Estimates for ideal, clean interfaces

We ran ML-r²SCAN+rVV10 on Ba2Nb5O9 (001) on HfB2 (0001) and found that its ideal work of separation (W_sep) is 2.36 J/m2.
When Ti3B4 (001) on CaSc2O4 (100) is calculated with ML-r²SCAN+rVV10 (remark: this method failed a lab check: work of separation), the ideal work of separation (W_sep) is 1.33 J/m2.